# Output of a DFT surrogate for known or invented materials (not calculations)

When a-Ba0.58Sn0.42O1.42 is calculated with ML-r2SCAN+rVV10 (remark: a learned potential made the glass), the formation energy relative to the pure elements is -2.44 eV atom⁻¹.